Values estimated by a neural network for known or invented materials (not simulated directly).

At the ML-r2SCAN+U level, trigonal W2NiO6 (space group P-31m, No. 162) shows a bare plasma frequency ω_pl of 1.50 eV.
At the ML-r²SCAN level, BaMg2O3 (space group P-3) shows an effective mass of electrons of 0.58 m_0.
At the ML-r²SCAN level, monoclinic CaB8O15H4 (space group P2_1, No. 4) shows an estimated VBM–CBM gap of 6.63 eV.
At the ML-r2SCAN+rVV10 level, a (10-10) slab of rhombohedral Ga3TlI5 (space group R32, No. 155) shows an ionization potential (IP) of 5.74 eV.
At the ML-r2SCAN+rVV10 level, monoclinic SnZn7Cs2Se10 (space group C2/c, No. 15) shows a compression modulus of 41.2 GPa.
At the ML-r²SCAN level, the (110) surface of GdPdAs4 (space group F-43m) shows a surface energy σ of 0.55 J m-2.
At the ML-HSE06 level, triclinic Pt2Bi4HfK2Br2O12 (space group P-1, No. 2) shows an estimated VBM–CBM gap of 2.56 eV.
According to ML-r²SCAN, orthorhombic Al3Au2RhZr2Sc (space group Amm2, No. 38) has a bare plasma frequency ω_pl of 3.04 eV.
At the ML-r2SCAN+rVV10 with HSE06 band edges level, the Be_Li defect in cubic Li4Be3P3O12Br (space group P-43n, No. 218) (in the growth that favours it most) (remark: further charges may be stable) shows a formation energy (E_F = E_g/2) of 1.08 eV.
According to ML-r2SCAN+rVV10, TlLaS2 (space group R-3m) has an effective mass of electrons of 1.32 m_0.
According to ML-r2SCAN+rVV10, Cr at infinite dilution in rhombohedral antimony (Sb) (space group R-3m, No. 166) has a solution energy referenced to the solute's elemental chemical potential of 1.01 eV.
According to ML-r2SCAN+rVV10, the bcc niobium(110)/trigonal tin disulfide (0001) interface (remark: this method failed a lab check) has an interfacial work of separation of 3.96 J m-2.
According to ML-r2SCAN+rVV10 with HSE06 band edges, P212121 Ag2SiO3(010) on P4mm BaTiO3(100) has a VBO (film relative to the substrate) of 0.68 eV.
According to ML-r2SCAN+rVV10, orthorhombic AuCs10Cl10 (space group Fdd2, No. 43) has a shear modulus of 6.1 GPa.
According to ML-r²SCAN, GaIrN4 (space group Cmm2) has a compression modulus of 226 GPa.
According to ML-r2SCAN+rVV10, Ir(111) on W2B(101) (CuAl2 structure) (remark: this method failed a lab check) has an interfacial work of separation of 5.57 J m-2.
At the ML-r2SCAN+U level, the (100) surface of Mg2VF6 (space group P42/mnm) shows a surface energy σ of 0.90 J m-2.
At the ML-r²SCAN level, Ba3ZnTa2O9 (space group P-3m1) (at 300 K) shows a lattice thermal conductivity κ_l in the absence of isotopic disorder of 4.6 W/m-K.
According to ML-r²SCAN, nickel in titanium at 800 K has a GB segregation free energy of -0.63 eV.
At the ML-r²SCAN level, trigonal Ti2RbN3 (space group P-3m1, No. 164) shows a shear modulus of 99 GPa.
At the ML-r2SCAN+rVV10 level, the tin(100)–bismuth selenide monolayer interface shows an unrelaxed interfacial cleavage energy of 0.40 J m-2.
At the ML-r²SCAN level, the erbium antimonide–diamond(110) interface shows an interfacial energy γ of 4.33 J m-2.
At the ML-r²SCAN level, a (111) slab of orthorhombic strontium nickelate (SrNiO3) (space group Pnma, No. 62) shows a surface energy σ of 1.05 J m-2.
According to ML-HSE06, a (100) slab of triclinic VMnBiO5 (space group P-1, No. 2) (from the bulk band edges) has an ionization potential (IP) of 5.53 eV.
At the ML-r²SCAN level, a (401) slab of orthorhombic AlCuSiAs2S (space group C222_1, No. 20) shows a surface energy σ of 0.70 J m-2.
At the ML-r²SCAN level, tetragonal CdPbS2 (space group I-42d, No. 122) shows a shear modulus of 9.1 GPa.
At the ML-GGA-PBEsol level, EuPtIn (space group Pnma) shows a ΔE_f of -0.89 eV/atom.
At the ML-r²SCAN level, Nb at infinite dilution in cubic chromium (Cr) (space group Im-3m, No. 229) shows a solution energy referenced to the solute's elemental chemical potential of 0.77 eV.
According to ML-r2SCAN+rVV10 with HSE06 band edges, the P_Si defect in tetragonal CdSiSb2 (space group I-42d, No. 122) (in the growth that favours it most) (remark: further charges may be stable) has a formation energy (E_F = E_g/2) of 1.25 eV.
At the ML-r²SCAN level, the ScRe2–boron phosphide (001) interface shows an interfacial energy γ of 0.91 J m-2.
According to ML-r2SCAN and HSE06, orthorhombic Fe4Sb2O9 (space group Pbam, No. 55) has a static dielectric constant ε_0 of 14.2.
According to ML-HSE06, trigonal Ru4Sr5O15 (space group P-3c1, No. 165) has an estimated VBM–CBM gap of 2.14 eV.